hexagonal Hf₃TiAs₅ (P6₃/mcm)
functional: ML-r2SCAN meta-GGA
ΔH_f: -1.0 eV per atom

rhombohedral CaPtH₆ (R3̄m)
functional: ML-r2SCAN meta-GGA
remark: without LO-TO splitting
highest phonon wavenumber at q = 0 (without LO–TO splitting): 2352 cm^-1